Estimates, from a fitted model

Columns: ML-estimated a lattice parameter [Å]; ML-estimated bulk modulus B [gigapascals]; ML-estimated formation enthalpy per atom [eV/atom]
SmTe2 (space group Pa-3, #205), 4.805, 61, -1.4
Cs2Fe6PdN6 (space group P-31m, #162), 5.601, 66, -0.24
Y2AlNi2 (space group P4/mbm), 7.19, 80, -0.51
Ge0.79Sn0.21Sb4Te7 (space group P-3m1, #164), 4.246, 35, -0.16
HoPdGe (space group F-43m, #216), 6.92, 120, -1.0
Ba2Ag (space group I4/mcm, #140), 8.01, 15, -0.18
ErEuNi4 (space group F-43m), 7.40, 110, -0.39
Cu2Pt (space group P6/mmm), 3.210, 190, -0.12
LiCdTeF6 (space group P-31c, #163), 5.821, 40, -2.4
CeIn12 (space group I4/mmm, #139), 10.06, 48, -0.18
YRhIn (space group P-62m), 7.57, 100, -0.74
NaAuCl6 (space group R-3m), 7.71, 14, -0.75
GdFe2BrO4 (space group P4/mmm, #123), 3.988, 90, -2.3
Al6AuDy2Ge4 (space group R-3m, #166), 4.141, 90, -0.51
Mn0.9Ir0.1 (space group P6_3/mmc, #194), 6.64, 120, -0.12
Pb0.93Cd0.07Te (space group Fm-3m, #225), 6.68, 41, -0.36